A fitted model's guesses (not simulated directly).

amorphous Al54Y46 oxide by an ML model of a learned potential -> mass density 4.08 g/cc
tetragonal Co$_4$GdSn$_6$ (space group I$\bar{4}$2m, #121), (001) facet by ML-r²SCAN -> r²SCAN adsorption energy of H -0.71 eV
rhombohedral sodium hexafluoroarsenate (space group R$\bar{3}$, #148) by ML-HSE06 -> estimated band-gap energy 8.44 eV
trigonal Ag$_2$Cs$_3$F$_9$ (space group P$\bar{3}$m1, #164) by ML-HSE06 -> estimated band-gap energy 2.61 eV